Estimated by a model fitted to DFT

Formula  Space group  Case  Theory  Result
α-quartz SiO2  -  Mg in place of one Si atom next to an extra, interstitial O atom  ML-estimated HSE06  energy lowering upon pairing, Mg_Si(-1) + O_i(0) → Mg_Si–O_i(-1) 1.98 eV
wurtzite AlN  P63mc  Be_Al substitutional defect next to La on the Al sublattice  ML-HSE06  fixed-charge binding energy for Be_Al(-1) + La_Al(0) → Be_Al–La_Al(-1) 0.33 eV
α-Al2O3  -  Sc-on-Al substitution with the Ca-on-Al substitution as its nearest neighbour  ML-predicted HSE06  reaction energy gain for Ca_Al(0) + Sc_Al(0) → Ca_Al–Sc_Al(0) 0.27 eV
β-Ga2O3  -  complex of Re on the Ga sublattice and the C-on-O substitution at nearest-neighbour separation  surrogate HSE06  binding energy for C_O(0) + Re_Ga(0) → C_O–Re_Ga(0) 1.66 eV